Ca8FeCo7Ge8 [Pnnm] by ML-r²SCAN -> estimated band gap 0.0 eV
Sr2Cd3CO12As2 [Imm2, no. 44] by ML-r²SCAN+rVV10 -> estimated band gap 2.7 eV